Surrogate-model predictions

Formula  Theory  Remark  Work of separation [J/m²]
P6/mmm NbAu2(10-10) on Pnma TiSi(001)  estimated r2SCAN+rVV10  -  3.68
orthorhombic YGe₃(001)/orthorhombic K₂PtS₂(011) interface  estimated r2SCAN+rVV10  this method failed a lab check: work of separation  0.52
rhombohedral LaCuO₃(101̄4)/L21 Co₂MnGe(110) interface  estimated r2SCAN+rVV10  -  3.24
Fd-3m Si(110) on P-4m2 Ga2AsP(001) [zincblende (100)]  estimated r2SCAN+rVV10  -  1.92